Surrogate-model predictions

V3Sb(100) (Pm-3n) on a ZrGe2(010) (Cmcm) substrate by ML-predicted r²SCAN+rVV10 => work of separation 3.32 J/m²
Cr5B3(112) (I4/mcm) on a FeRh(100) (Pm-3m) substrate by ML-predicted r²SCAN+rVV10 => work of separation 5.37 J/m²
HfN(100) (Fm-3m) on a SiO2(110) (I-42d) substrate by ML-predicted r²SCAN+rVV10 (remark: this method failed a lab check: work of separation) => work of separation 1.75 J/m²
Fm-3m Ni(111) on P63/mmc Hf(0001) by ML-predicted r²SCAN+rVV10 => work of separation 4.98 J/m²
Fm-3m Al(110) on P6/mmm AlB2(10-12) by ML-predicted r²SCAN+rVV10 => work of separation 1.9 J/m²
LiZn(100) (Fd-3m) on a CoSi(110) (P213) substrate by ML-predicted r²SCAN+rVV10 => work of separation 2.33 J/m²
SnO2(110) (P42/mnm) on an Ag3PS4(100) (Pmn21) substrate by ML-predicted r²SCAN+rVV10 => work of separation 0.85 J/m²
SrPd5(0001) (P6/mmm) on a Ca(111) (Fm-3m) substrate by ML-predicted r²SCAN+rVV10 => work of separation 3.47 J/m²
ErMg(111) (Pm-3m) on an YbPd(110) (Pm-3m) substrate by ML-predicted r²SCAN+rVV10 => work of separation 2.28 J/m²
Im-3m W(110) on Cmc21 WP2(010) by ML-predicted r²SCAN+rVV10 => work of separation 3.3 J/m²
AlTi4N3(0001) (P63/mmc) on a TiPtSn(110) (F-43m) substrate by ML-predicted r²SCAN+rVV10 (remark: this method failed a lab check: work of separation) => work of separation 4.06 J/m²
P21/c Pt5Se4(001) on F-43m ZnS(110) by ML-predicted r²SCAN+rVV10 (remark: this method failed a lab check: work of separation) => work of separation 0.61 J/m²